A fitted model's guesses for known or invented materials

When MgSi2B2O8 in Pnma is calculated with ML-r2SCAN, the energy of formation is -2.8 eV/atom. We ran ML-r2SCAN on Ti15MnCo18Ni2(011) in Cmcm, no. 63 and found that its work function is 3.9 eV.